Learned estimates of DFT results for known or invented materials (not simulated directly):

Crystal & Symmetry & Theory & Remark & Estimated band-gap energy [eV] \\
\hline
Sr$_4$Ca$_4$In$_7$FeO$_{24}$ & Cm & ML-hybrid DFT (HSE06) & - & 2.03 \\
BaSr$_2$BiSb & P2$_1$/m & ML-hybrid DFT (HSE06) & - & 1.30 \\
RbKTeSe4 & Cm & ML-hybrid DFT (HSE06) & - & 1.45 \\
Mg13Se7S6 & P63 & ML-hybrid DFT (HSE06) & - & 3.82 \\
ordered Al$_{0.75}$Ga$_{0.25}$IrSe$_3$ & Pnn2 & ML-hybrid DFT (HSE06) & - & 1.71 \\
Y$_3$MnFeS$_7$ & C2/m & ML-hybrid DFT (HSE06) & - & 1.45 \\
MgCdAlGe$_2$N$_5$ & I-42d & ML-hybrid DFT (HSE06) & - & 3.09 \\
TiOsO$_4$ & I4$_1$md & ML-hybrid DFT (HSE06) & - & 1.15 \\
Ho$_5$Hf$_2$O$_{12}$ & C2/m & ML-hybrid DFT (HSE06) & 4f levels left out & 0.00 \\
FrTl$_3$Au$_6$Se$_2$O$_3$ & P-1 & ML-hybrid DFT (HSE06) & - & 1.63 \\
Sn7H13EuN2O12 & P-1 & ML-hybrid DFT (HSE06) & - & 1.67 \\
USn2Cl8 & C2/m & ML-hybrid DFT (HSE06) & - & 2.85 \\